# Predictions of a model fitted to DFT for known or invented materials (not calculations)

formula  functional  remark  static dielectric constant
silicon germanium aluminum oxide glass (Si0.63Ge0.23Al0.14O1.93)  ML-DFT (r2SCAN)  a learned potential made the glass  4.51
S-Sb-Ge-Si glass (33 at.% Sb, 26 at.% Ge and 4 at.% Si, balance S)  ML-DFT (r2SCAN)  a learned potential made the glass  22.1
amorphous Ge52Ga48  ML-DFT (r2SCAN)  a learned potential made the glass  20.7
lanthanum boron silicon oxide glass (La0.52B0.29Si0.19O1.595)  ML-DFT (r2SCAN)  a learned potential made the glass  15.1
amorphous Mg30B28Sr24Al18 oxynitride with 50% N  ML-DFT (r2SCAN)  a learned potential made the glass  10.4
zirconium bismuth aluminum oxide glass (Zr0.53Bi0.33Al0.14O1.765)  ML-DFT (r2SCAN)  a learned potential made the glass  23.0
B0.455N0.545:H glass (12 at.% H, 2.849 g/cm3)  ML-DFT (r2SCAN)  a learned potential made the glass  7.39
lanthanum hafnium aluminum oxide glass (La0.52Hf0.37Al0.11O1.685)  ML-DFT (r2SCAN)  a learned potential made the glass  21.5
SiBiON glass (32.4 at.% Si, 7.6 at.% Bi, 27.6 at.% O and 32.4 at.% N)  ML-DFT (r2SCAN)  a learned potential made the glass  9.4
lanthanum calcium oxide glass (La0.71Ca0.29O1.355)  ML-DFT (r2SCAN)  a learned potential made the glass  22.7
amorphous Fe38La30Ti22Ba10 oxide  ML-DFT (r2SCAN)  a learned potential made the glass  19.2
lanthanum silicon zirconium oxide glass (La0.55Si0.35Zr0.1O1.725)  ML-DFT (r2SCAN)  a learned potential made the glass  17.3